Approximate values: calculated results with some random noise added.

The approximate r²SCAN (VASP, relaxed) prediction for the shift of the electron barrier of a-Ti0.50(Si,Ge)0.50/Si0.5Ge0.5 contact sample #16 with Si-site P (plane 1, site #3, neighbors 2 × Ti, 1 × Ge, 2 × Si) is about -0.1 eV.
In approximate r²SCAN (Ansatz, on VASP's structure), the shift of the electron barrier associated with In for Si in the film (site 1, with 4 Ti and 3 Si as neighbours) at a contact of amorphous Ti0.50Si0.50 on Si, sample 3 is about 0.0 eV.
Turning to sample 4 of the contact of amorphous Ti0.50(Si,Ge)0.50 on Si0.5Ge0.5 with Ge replaced by Se at plane 5, site 3 (1 Ge and 3 Si neighbours), the approximate r²SCAN (VASP, relaxed, k points: 4) shift of the electron barrier amounts to about -0.74 eV.
Within approximate r²SCAN (VASP, relaxed), the shift of the electron barrier for P in a void of the film (site 2, with 1 Ni and 6 Si as neighbours) at a contact of amorphous Ni0.50Si0.50 on Si, sample 3 comes to -0.33 eV.
For In for Si in plane 2 (site 1, with 4 Si as neighbours) at a contact of amorphous Ti0.33Si0.67 on Si, sample 3, the shift of the electron barrier expected from approximate r²SCAN (VASP, relaxed, spin orbit: False) is 0.04 eV.
Going by approximate r²SCAN (VASP, relaxed), the shift of the electron barrier for S for Si in plane 3 (site 1, with 4 Si as neighbours) at a contact of amorphous Ti0.50Si0.50 on Si, wide sample 7 should be -0.23 eV.
In the case of C for Si in the film (site 11, with 4 Ti and 3 Si as neighbours) at a contact of amorphous Ti0.50Si0.50 on Si, wide sample 5, the shift of the electron barrier from approximate r²SCAN (VASP, relaxed) is about 0.03 eV.
The approximate HSE06 + SOC functional places the shift of the electron barrier for the Sb-for-Si substitution on the amorphous side of the Ti0.50(Si,Ge)0.50/Si0.5Ge0.5 junction (sample 12, site 6, local environment: 4 Ti, 1 Ge, 1 Si) at about 0.0 eV.
Next is B for Si in plane 2 (site 4, with 4 Si as neighbours) at a contact of amorphous Pt0.50Si0.50 on Si, sample 2, where approximate r²SCAN (VASP, relaxed) puts the shift of the electron barrier at 0.2 eV.
If you need the shift of the electron barrier for sample 2 of silicon contacted by amorphous Ti0.62Si0.38 with the Si atom at site 1 of plane 1 (adjacent to 2 Ti and 5 Si) replaced by Sn, approximate HSE06 (VASP, unrelaxed, k points: 2, spin orbit: False) gives -0.10 eV.
